# Machine-learning estimates for known or invented materials

We ran ML-DFT (r2SCAN) on NH4GaPtO4 (I-4, No. 82) and found that its elastic shear modulus is 27.8 GPa.

When In3AgY3 (C2/m, No. 12) is calculated with ML-DFT (r2SCAN), the elastic shear modulus is 35.2 GPa.

We ran ML-DFT (r2SCAN) on a C2H4N8O2Rb2(100) slab (P2_1/c, No. 14) and found that its γ_surf is 0.19 J m-2.

We ran ML-hybrid DFT (HSE06) on TiGe3O8 (Immm, No. 71) (remark: without LO-TO splitting) and found that its maximum zone-center phonon frequency (no LO-TO splitting) is 849 cm-1.

We ran ML-r²SCAN+rVV10 with HSE06 band edges on R-3m LiPb(10-11) on Pnma CaTiO3(010) (remark: this method failed a lab check) and found that its φ_Bn is 0.12 eV.

When one gallium and one zirconium atom with their lattice sites swapped in Zr7Ga5Ba20O44 (Pm, No. 6) (charge: 0) is calculated with ML-DFT (r2SCAN), the close anti-site pair energy is 0.35 eV.

We ran ML-r²SCAN+rVV10 with HSE06 band edges on Be vacancy in Hg3BeS4 (I-42m) (in the growth that favours it most) (remark: further charges may be stable) and found that its formation energy for E_F in the middle of the band gap is 1.37 eV.

We ran ML-r²SCAN with HSE06 band edges on Ge vacancy in Sr3GeO (Pm-3m) (remark: further charges may be stable) and found that its donor level (1+/0) above E_v is 0.32 eV.

When Zn3Cu4F14 (P-62m, No. 189) is calculated with ML-DFT (r2SCAN), the bulk modulus is 84 GPa.

When a ScN(100) slab (Fm-3m, No. 225) is calculated with ML-DFT (r2SCAN), the workfunction is 3.45 eV.

When Co7Mn2Er3 (R-3m, No. 166) is calculated with ML-DFT (r2SCAN) (remark: 4f levels left out), the estimated band gap is 0.00 eV.

When TiB on 6H-SiC(0001) is calculated with ML-r²SCAN with HSE06 band edges (remark: this method failed a lab check), the φ_Bn is 0.74 eV.